# Estimates from a network trained on simulations (not first-principles results)

β-Al0.25In0.25Ga1.5O3/β-Al0.75Ga1.25O3, coherently strained to (010)-oriented β-AlIn0.25Ga0.75O3
functional: an ML model of a dielectric-dependent hybrid+SOC
remark: this method failed a lab check
Ev(β-Al0.25In0.25Ga1.5O3) - Ev(β-Al0.75Ga1.25O3): 0.00 eV

Ba0.5Pb0.5HfO3/SrZrO3 on Ba0.5Pb0.5ZrO3(001)
functional: an ML model of a dielectric-dependent hybrid+SOC
remark: this method failed a lab check
Ev(Ba0.5Pb0.5HfO3) - Ev(SrZrO3): 0.75 eV

β-Al0.5In0.5GaO3/β-Al1.25Ga0.75O3 on β-AlIn0.25Ga0.75O3(−201)
functional: an ML model of a dielectric-dependent hybrid+SOC
remark: this method failed a lab check
Ev(β-Al0.5In0.5GaO3) - Ev(β-Al1.25Ga0.75O3): 0.72 eV

AgTaO3/Ba0.5Pb0.5HfO3, coherently strained to (001)-oriented BaZrO3
functional: an ML model of a dielectric-dependent hybrid+SOC
remark: this method failed a lab check
Ev(AgTaO3) - Ev(Ba0.5Pb0.5HfO3): 0.22 eV

β-Al0.25In0.5Ga1.25O3/β-Al1.25In0.25Ga0.5O3, coherently strained to (001)-oriented β-Al1.25In0.5Ga0.25O3
functional: an ML model of a dielectric-dependent hybrid+SOC
remark: this method failed a lab check
Ev(β-Al0.25In0.5Ga1.25O3) - Ev(β-Al1.25In0.25Ga0.5O3): 0.38 eV

CaTiO3/CaZr0.5Ti0.5O3, coherently strained to (001)-oriented BiScO3
functional: an ML model of a dielectric-dependent hybrid+SOC
remark: this method failed a lab check
Ev(CaTiO3) - Ev(CaZr0.5Ti0.5O3): 0.46 eV

β-Al0.75Ga1.25O3/β-Al0.25In0.5Ga1.25O3, coherently strained to (010)-oriented β-Al0.75In0.5Ga0.75O3
functional: an ML model of a dielectric-dependent hybrid+SOC
remark: this method failed a lab check
Ev(β-Al0.75Ga1.25O3) - Ev(β-Al0.25In0.5Ga1.25O3): -0.06 eV

La0.5Bi0.5ScO3/NaTaO3, coherently strained to (001)-oriented Ba0.5Sr0.5TiO3
functional: an ML model of a dielectric-dependent hybrid+SOC
remark: this method failed a lab check
Ev(La0.5Bi0.5ScO3) - Ev(NaTaO3): 0.98 eV

β-Ga2O3/β-Al0.25Ga1.75O3 on β-Al1.25Ga0.75O3(001)
functional: an ML model of a dielectric-dependent hybrid+SOC
remark: this method failed a lab check
Ev(β-Ga2O3) - Ev(β-Al0.25Ga1.75O3): 0.00 eV

Ca0.5Pb0.5Zr0.75Sn0.25O3/CaSnO3, coherently strained to (001)-oriented BiAl0.25Sc0.75O3
functional: an ML model of a dielectric-dependent hybrid+SOC
remark: this method failed a lab check
Ev(Ca0.5Pb0.5Zr0.75Sn0.25O3) - Ev(CaSnO3): 1.82 eV

β-Al0.5Ga1.5O3/β-Al0.25In0.25Ga1.5O3 on β-In0.25Ga1.75O3(010)
functional: an ML model of a dielectric-dependent hybrid+SOC
remark: this method failed a lab check
Ev(β-Al0.5Ga1.5O3) - Ev(β-Al0.25In0.25Ga1.5O3): 0.07 eV

Ba0.5Pb0.5SnO3/BaSnO3, coherently strained to (001)-oriented BaSn0.5Ge0.5O3
functional: an ML model of a dielectric-dependent hybrid+SOC
remark: this method failed a lab check
Ev(Ba0.5Pb0.5SnO3) - Ev(BaSnO3): 0.59 eV

β-In0.5Ga1.5O3/β-Al0.25Ga1.75O3, coherently strained to (001)-oriented β-AlGaO3
functional: an ML model of a dielectric-dependent hybrid+SOC
remark: this method failed a lab check
Ev(β-In0.5Ga1.5O3) - Ev(β-Al0.25Ga1.75O3): 0.21 eV

K0.5Na0.5TaO3/La0.5Y0.5InO3 on BaTi0.25Ge0.75O3(001)
functional: an ML model of a dielectric-dependent hybrid+SOC
remark: this method failed a lab check
Ev(K0.5Na0.5TaO3) - Ev(La0.5Y0.5InO3): -0.27 eV

β-Al1.5In0.25Ga0.25O3/β-Al0.75In0.5Ga0.75O3, coherently strained to (001)-oriented β-Al0.5Ga1.5O3
functional: an ML model of a dielectric-dependent hybrid+SOC
remark: this method failed a lab check
Ev(β-Al1.5In0.25Ga0.25O3) - Ev(β-Al0.75In0.5Ga0.75O3): -0.45 eV

Ca0.5Pb0.5ZrO3/SrTiO3, coherently strained to (001)-oriented CaSnO3
functional: an ML model of a dielectric-dependent hybrid+SOC
remark: this method failed a lab check
Ev(Ca0.5Pb0.5ZrO3) - Ev(SrTiO3): 0.89 eV

β-Al0.75Ga1.25O3/β-Al0.75In0.25GaO3, coherently strained to (001)-oriented β-AlIn0.25Ga0.75O3
functional: an ML model of a dielectric-dependent hybrid+SOC
remark: this method failed a lab check
Ev(β-Al0.75Ga1.25O3) - Ev(β-Al0.75In0.25GaO3): -0.03 eV

La0.5Bi0.5ScO3/LaScO3 on K0.5Ag0.5TaO3(001)
functional: an ML model of a dielectric-dependent hybrid+SOC
remark: this method failed a lab check
Ev(La0.5Bi0.5ScO3) - Ev(LaScO3): 0.84 eV

CaTiO3/PbZr0.75Sn0.25O3, coherently strained to (001)-oriented NdGaO3
functional: an ML model of a dielectric-dependent hybrid+SOC
remark: this method failed a lab check
Ev(CaTiO3) - Ev(PbZr0.75Sn0.25O3): -0.85 eV

Ba0.5Pb0.5TiO3/Y0.5Bi0.5GaO3, coherently strained to (001)-oriented YScO3
functional: an ML model of a dielectric-dependent hybrid+SOC
remark: this method failed a lab check
Ev(Ba0.5Pb0.5TiO3) - Ev(Y0.5Bi0.5GaO3): -0.05 eV

β-Al0.25In0.5Ga1.25O3/β-Al1.25In0.25Ga0.5O3, coherently strained to (−201)-oriented β-Al1.5In0.5O3
functional: an ML model of a dielectric-dependent hybrid+SOC
remark: this method failed a lab check
Ev(β-Al0.25In0.5Ga1.25O3) - Ev(β-Al1.25In0.25Ga0.5O3): 0.52 eV

β-AlIn0.5Ga0.5O3/β-Al0.5In0.5GaO3, coherently strained to (−201)-oriented β-Al0.75Ga1.25O3
functional: an ML model of a dielectric-dependent hybrid+SOC
remark: this method failed a lab check
Ev(β-AlIn0.5Ga0.5O3) - Ev(β-Al0.5In0.5GaO3): -0.18 eV

LaGaO3/La0.5Bi0.5Al0.25Sc0.75O3, coherently strained to (001)-oriented La0.5Bi0.5ScO3
functional: an ML model of a dielectric-dependent hybrid+SOC
remark: this method failed a lab check
Ev(LaGaO3) - Ev(La0.5Bi0.5Al0.25Sc0.75O3): -0.67 eV

β-Al0.5In0.5GaO3/β-Al0.25In0.25Ga1.5O3, coherently strained to (010)-oriented β-Al0.5In0.25Ga1.25O3
functional: an ML model of a dielectric-dependent hybrid+SOC
remark: this method failed a lab check
Ev(β-Al0.5In0.5GaO3) - Ev(β-Al0.25In0.25Ga1.5O3): 0.19 eV

β-Ga2O3/β-AlGaO3 on β-In0.25Ga1.75O3(001)
functional: an ML model of a dielectric-dependent hybrid+SOC
remark: this method failed a lab check
Ev(β-Ga2O3) - Ev(β-AlGaO3): 0.11 eV

BaTiO3/SrTi0.75Ge0.25O3, coherently strained to (001)-oriented Ba0.5Pb0.5TiO3
functional: an ML model of a dielectric-dependent hybrid+SOC
remark: this method failed a lab check
Ev(BaTiO3) - Ev(SrTi0.75Ge0.25O3): 0.09 eV

β-Al1.5In0.5O3/β-Al1.25Ga0.75O3 on β-Al0.25Ga1.75O3(010)
functional: an ML model of a dielectric-dependent hybrid+SOC
remark: this method failed a lab check
Ev(β-Al1.5In0.5O3) - Ev(β-Al1.25Ga0.75O3): -0.18 eV

β-In0.5Ga1.5O3/β-AlGaO3, coherently strained to (−201)-oriented β-Al1.25Ga0.75O3
functional: an ML model of a dielectric-dependent hybrid+SOC
remark: this method failed a lab check
Ev(β-In0.5Ga1.5O3) - Ev(β-AlGaO3): 0.58 eV

LaLuO3/La0.5Bi0.5ScO3, coherently strained to (001)-oriented CaZrO3
functional: an ML model of a dielectric-dependent hybrid+SOC
remark: this method failed a lab check
Ev(LaLuO3) - Ev(La0.5Bi0.5ScO3): -0.27 eV

β-Al1.25In0.25Ga0.5O3/β-Al0.75In0.25GaO3, coherently strained to (001)-oriented β-Al1.5In0.25Ga0.25O3
functional: an ML model of a dielectric-dependent hybrid+SOC
remark: this method failed a lab check
Ev(β-Al1.25In0.25Ga0.5O3) - Ev(β-Al0.75In0.25GaO3): -0.19 eV

K0.5Ag0.5NbO3/PbSn0.5Ti0.5O3, coherently strained to (001)-oriented AgNbO3
functional: an ML model of a dielectric-dependent hybrid+SOC
remark: this method failed a lab check
Ev(K0.5Ag0.5NbO3) - Ev(PbSn0.5Ti0.5O3): -0.46 eV

LaScO3/SrZr0.75Ti0.25O3, coherently strained to (001)-oriented SrTiO3
functional: an ML model of a dielectric-dependent hybrid+SOC
remark: this method failed a lab check
Ev(LaScO3) - Ev(SrZr0.75Ti0.25O3): 0.38 eV